Surrogate-model predictions

crystal, space group, system, functional, result
β-Ga2O3, C2/m, Hf in place of one Ga atom next to a F_i interstitial, surrogate HSE06, binding energy with pair and constituents neutral 3.81 eV
4H-SiC, -, first-neighbour pair formed by Br occupying one Si site and the Ni interstitial, ML-predicted HSE06, binding energy (positive if they attract) (Br_Si(+2) + Ni_i(+1) → Br_Si–Ni_i(+3)) 0.16 eV
monoclinic HfO2, P21/c, Ba on Hf's site next to interstitial C, surrogate HSE06, fixed-charge binding energy for Ba_Hf(-2) + C_i(-2) → Ba_Hf–C_i(-4) -0.29 eV
α-Al2O3, -, extra O atom between lattice sites and Sn substituting for Al side by side, ML-estimated HSE06, binding energy for all-neutral constituents 2.04 eV
monoclinic ZrO2, -, nearest-neighbour pair of the P-on-O substitution and substitutional F on the O site, estimated HSE06, reaction energy gain for F_O(+1) + P_O(-1) → F_O–P_O(0) 0.45 eV
α-quartz SiO2, -, complex of one Cd atom in place of a host Si atom and interstitial Be at nearest-neighbour separation, ML-HSE06, binding energy with pair and constituents neutral 9.2 eV
diamond cubic Si, -, 1NN complex of Ge occupying one Si site with substitutional P on the Si site, estimated HSE06, binding energy (positive if they attract) (Ge_Si(0) + P_Si(+1) → Ge_Si–P_Si(+1)) -0.01 eV
zinc-blende GaAs, -, nearest-neighbor pair of an O_i interstitial and Se on the As site, estimated HSE06, binding energy for E_F pinned at the conduction band's bottom 0.11 eV
"hafnon, HfSiO4", -, single P atom replacing Hf adjacent to an extra N atom between lattice sites, surrogate HSE06, binding energy for P_Hf(+1) + N_i(-2) → P_Hf–N_i(-1) 2.76 eV
wurtzite AlN, P63mc, Y on Al's site next to interstitial Mn, ML-predicted HSE06, equilibrium binding energy at the conduction band's bottom 0.59 eV
wurtzite GaN, P63mc, Si-on-N substitution and Mg occupying one Ga site on neighbouring sites, ML-predicted HSE06, defect-pair binding energy for Mg_Ga(0) + Si_N(+5) → Mg_Ga–Si_N(+5) 3.71 eV
"crystalline InGaZnO4, with Ga and Zn ordered in rows", -, complex of Si replacing a Zn atom and a Na atom at an interstitial site, estimated HSE06, binding energy (positive if they attract) (between neutral defects) -0.65 eV